Neither calculated nor measured, every value below is a machine-learned model's estimate of what the named method would find. Some random noise has been added.

Within surrogate HSE06, the complex binding energy (neutral pair from neutral constituents, positive = bound) for Cr at a substitutional site next to As at a substitutional site (Cr_Si–As_Si) in Si-I comes to 1.63 eV.
The predicted complex binding energy (energy released on pairing) for neutral pair from neutral constituents for a Cu–S defect pair (Cu_Si–S_Si) in zinc-blende SiGe (F-43m, cubic, ordered alloy structure), using surrogate HSE06, is 1.7 eV.
Surrogate HSE06 trap binding energy (last interstitial only, all species neutral, positive if trapped) for the defect in diamond cubic Si (Fd-3m) made by adding interstitial Ta to the Ga4V cluster: 2.3 eV.
Our surrogate HSE06 estimate of the binding energy (positive if they attract) (between neutral defects) for a Sr atom occupying a Ge lattice site complexed with a Cd atom occupying a Si lattice site in zinc-blende SiGe (an ordered alloy) is 1.9 eV.
Modelling the tungsten-titanium pair (W_Ge–Ti_i) in diamond-cubic Ge with surrogate HSE06, one finds that the binding energy (positive if they attract) (between neutral defects) is about 2.14 eV.
Modelling a pair made of a substitutional carbon atom and a substitutional cobalt atom in Si with surrogate HSE06, one finds that the complex binding energy (neutral pair from neutral constituents, positive if bound) is about 0.5 eV.
